{"compound": "Cu(001) on TiO2(101) (anatase structure)", "method": "ML-r²SCAN+rVV10", "remark": "this method failed a lab check", "W_sep [J m-2]": 0.9}
{"compound": "cubic silver (100) on hexagonal boron nitride (0001)", "method": "ML-r²SCAN+rVV10", "remark": "this method failed a lab check", "W_sep [J m-2]": 0.5}
{"compound": "Ba2Ge2As", "space_group": "Cmmm", "system": "(010) surface", "method": "ML-RPBE", "Ead of N using RPBE [eV]": 0.8}
{"compound": "Ta2CrPt6", "space_group": "C2/m, #12", "method": "ML-r2SCAN", "E_f [eV per atom]": -0.6}
{"compound": "Co(0001) on BaO-ended BaTiO3(001) (cubic perovskite structure)", "method": "ML-r²SCAN+rVV10 with HSE06 band edges", "electron injection barrier [eV]": 1.4}
{"compound": "amorphous La46Ta19Ti19W16 oxide", "method": "ML-r²SCAN with HSE06's shift", "remark": "a learned potential made the glass; this method failed a lab check", "predicted E_Tauc [eV]": 4.5}
{"compound": "amorphous La42Se35As23", "method": "ML-r²SCAN+rVV10", "remark": "a learned potential made the glass", "E [GPa]": 48}
{"compound": "Rb12GeAs3Pt2S16", "space_group": "P-1, #2", "system": "vacant Ge site (Va_{Ge}), growth conditions giving the lowest defect formation energy", "method": "ML-r²SCAN with HSE06 band edges", "remark": "further charges may be stable", "E_form (EF at midgap) [eV]": 1.3}